Surrogate-model predictions (not simulated directly):

Calculations on the GaAs₀.₃₁₂₅Sb₀.₆₈₇₅/Zn₀.₈₁₂₅Cd₀.₁₈₇₅S₀.₁₈₇₅Se₀.₈₁₂₅ interface, (001) orientation, at the in-plane lattice constant of InP with ML-HSE06 + spin-orbit coupling (remark: this method failed a lab check) yield an electron barrier from the first layer into the second of -0.15 eV.

With ML-HSE06 + spin-orbit coupling, we obtain for the GaAs₀.₃₇₅Sb₀.₆₂₅/GaAs₀.₅Sb₀.₅ interface, (001) orientation, at the in-plane lattice constant of GaP₀.₅Sb₀.₅ (remark: this method failed a lab check) an electron barrier from the first layer into the second of -0.06 eV.

With ML-HSE06 + spin-orbit coupling, we obtain for the In₀.₆₂₅Ga₀.₃₇₅As/In₀.₁₂₅Ga₀.₈₇₅As interface, (001) orientation, at the in-plane lattice constant of GaAs (remark: this method failed a lab check) an electron barrier from the first layer into the second of 0.32 eV.

Calculations on In0.125Al0.1875Ga0.6875N/Al0.8125Ga0.1875N on Al0.1875Ga0.8125N(10−10) with ML-HSE06 + spin-orbit coupling (remark: this method failed a lab check) yield an electron barrier from the first layer into the second of 1.03 eV.

With ML-HSE06 + spin-orbit coupling, we obtain for the InP/Al₀.₆₂₅Ga₀.₃₇₅As interface, (001) orientation, at the in-plane lattice constant of InP (remark: this method failed a lab check) an electron barrier from the first layer into the second of 0.44 eV.

Calculations on the Zn₀.₇₅Mg₀.₂₅Se₀.₂₅Te₀.₇₅/GaSb interface, (001) orientation, at the in-plane lattice constant of CdSe with ML-HSE06 + spin-orbit coupling (remark: this method failed a lab check) yield an electron barrier from the first layer into the second of -0.30 eV.

With ML-HSE06 + spin-orbit coupling, we obtain for the AlAs₀.₁₂₅Sb₀.₈₇₅/InAs₀.₃₁₂₅P₀.₆₈₇₅ interface, (001) orientation, at the in-plane lattice constant of GaAs (remark: this method failed a lab check) an electron barrier from the first layer into the second of -0.28 eV.

Calculations on the AlAs₀.₃₁₂₅Sb₀.₆₈₇₅/InAs₀.₈₁₂₅Sb₀.₁₈₇₅ interface, (001) orientation, at the in-plane lattice constant of InP with ML-HSE06 + spin-orbit coupling (remark: this method failed a lab check) yield an electron barrier from the first layer into the second of -1.02 eV.

Calculations on InAs/Si0.125Ge0.875 on InP(001) with ML-HSE06 + spin-orbit coupling (remark: this method failed a lab check) yield an electron barrier from the first layer into the second of 0.34 eV.

With ML-HSE06 + spin-orbit coupling, we obtain for the MgSe/GaSb interface, (001) orientation, at the in-plane lattice constant of InP (remark: this method failed a lab check) an electron barrier from the first layer into the second of -0.10 eV.

Calculations on the In₀.₅₆₂₅Ga₀.₄₃₇₅P/In₀.₁₂₅Al₀.₈₇₅As₀.₉₃₇₅Sb₀.₀₆₂₅ interface, (001) orientation, at the in-plane lattice constant of GaP with ML-HSE06 + spin-orbit coupling (remark: this method failed a lab check) yield an electron barrier from the first layer into the second of -0.33 eV.

With ML-HSE06 + spin-orbit coupling, we obtain for the Al₀.₁₂₅Ga₀.₈₇₅As₀.₀₆₂₅P₀.₉₃₇₅/ZnS interface, (001) orientation, at the in-plane lattice constant of ZnS₀.₉₃₇₅Se₀.₀₆₂₅ (remark: this method failed a lab check) an electron barrier from the first layer into the second of 0.08 eV.

Calculations on the In₀.₃₁₂₅Ga₀.₆₈₇₅As₀.₀₆₂₅Sb₀.₉₃₇₅/Al₀.₇₅Ga₀.₂₅Sb interface, (110) orientation, at the in-plane lattice constant of InP with ML-HSE06 + spin-orbit coupling (remark: this method failed a lab check) yield an electron barrier from the first layer into the second of 0.21 eV.

With ML-HSE06 + spin-orbit coupling, we obtain for the In₀.₈₇₅Ga₀.₁₂₅As/AlAs₀.₆₂₅Sb₀.₃₇₅ interface, (001) orientation, at the in-plane lattice constant of In₀.₈₇₅Ga₀.₁₂₅As (remark: this method failed a lab check) an electron barrier from the first layer into the second of 0.98 eV.

Calculations on Ge/Si0.78125Ge0.21875 on In0.0625Ga0.9375As(001) with ML-HSE06 + spin-orbit coupling (remark: this method failed a lab check) yield an electron barrier from the first layer into the second of -0.53 eV.

With ML-HSE06 + spin-orbit coupling, we obtain for the In₀.₆₈₇₅Al₀.₃₁₂₅As/Cd₀.₉₃₇₅Hg₀.₀₆₂₅Se₀.₁₈₇₅Te₀.₈₁₂₅ interface, (001) orientation, at the in-plane lattice constant of AlSb (remark: this method failed a lab check) an electron barrier from the first layer into the second of 0.37 eV.